## SrZr<sub>5</sub>O<sub>11</sub> (space group P2<sub>1</sub>/c)
ML-r²SCAN results
remark: without LO-TO splitting
ω<sub>max</sub>(Γ): 778 cm-1

## magnesium fluoride (100) (P4<sub>2</sub>/mnm)/SrMg<sub>2</sub>N<sub>2</sub> (10-11) (P-3m1)
ML-r2SCAN+rVV10 with HSE06 band edges results
valence band offset of MgF<sub>2</sub> with respect to SrMg<sub>2</sub>N<sub>2</sub>: -6.64 eV

## BiGaO3/BiAl0.25Y0.75O3 on K0.5Na0.5Ta0.25Nb0.75O3(001)
an ML model of a dielectric-dependent hybrid+SOC results
remark: this method failed a lab check
conduction band offset of BiAl<sub>0.25</sub>Y<sub>0.75</sub>O<sub>3</sub> with respect to BiGaO<sub>3</sub>: 0.59 eV

## Pb<sub>2</sub>Li<sub>10</sub>O<sub>4</sub>(SeO<sub>3</sub>)<sub>4</sub>F<sub>7</sub> (space group Cm)
ML-r2SCAN+rVV10 results
effective mass of electrons: 10.0 m0

## RuNiAl (space group P-62m)
ML-r²SCAN results
Drude plasma energy ħΩ_p: 3.20 eV

## CaAl<sub>2</sub>Si<sub>3</sub>OsRh<sub>6</sub> (space group Pmc2<sub>1</sub>)
ML-r²SCAN results
predicted band gap E<sub>g</sub>: 0.00 eV

## ZnO<sub>2</sub>H<sub>2</sub> (001) (P2<sub>1</sub>2<sub>1</sub>2<sub>1</sub>) covered by antimony (0001) (R-3m)
ML-r2SCAN+rVV10 results
remark: this method failed a lab check
work of separation (WoS): 0.44 J/m^2

## InPS<sub>4</sub> (100) (I-4)/silver aluminum selenide (110) (I-42d)
ML-r2SCAN+rVV10 with HSE06 band edges results
valence band offset of InPS<sub>4</sub> with respect to AgAlSe<sub>2</sub>: -0.92 eV

## amorphous Zn73Ba19Si8 oxide
ML-r2SCAN+rVV10 results
remark: a learned potential made the glass
per-atom formation energy: -2.02 eV/atom

## ferrous chromite (space group Ima2), neutral vacant O site (VO), O-rich regime
ML-r2SCAN+U results
formation energy: 5.34 eV

## silver indium disulfide (space group I-42d), O dopant on a S site (OS)
ML-HSE06 results
remark: further charges may be stable
acceptor ionization energy (0/-): 1.87 eV

## hafnium oxide/Ta<sub>3</sub>Ag interface
ML-r²SCAN results
remark: a learned potential made the glass
rigid work of separation: 1.81 J/m^2